formula, space group, system, method, remark, result
Ba2CaTiCr2CoO10, C2/m, at 300 K, ML-r2SCAN+U+rVV10, -, lattice thermal conductivity without isotope scattering 5 W/(m·K)
Li2LaTa2O7, P-4, -, ML-DFT (r2SCAN), -, modulus of rigidity 75 GPa
AlVO₄, No. 186, -, ML-DFT (r2SCAN), -, static dielectric constant ε_0 4.8
film of LaTe(100) on InGaSb₂(001) [zincblende (100)], -, -, ML-r2SCAN+rVV10 with HSE06 band edges, this method failed a lab check, Schottky barrier to the conduction band -0.1 eV
Zr₆TeS₁₇, No. 6, (0 2 1) facet, ML-RPBE, -, DFT-RPBE adsorption energy E_ads of C 3.9 eV
NaBaEuGe₃O₉, No. 19, -, ML-DFT (r2SCAN), -, hole effective mass m_p* 20 m_e
non-crystalline Nb₂O₅-Bi₂O₃-La₂O₃ (molar ratio 54:28:18), -, -, ML-r2SCAN with HSE06's shift, a learned potential made the glass; this method failed a lab check, predicted optical band gap E_g from the Tauc plot 4.0 eV
Na2PbS2, P-3m1, (10-11) surface, ML-r2SCAN+rVV10, -, ionization potential (IP) 4.0 eV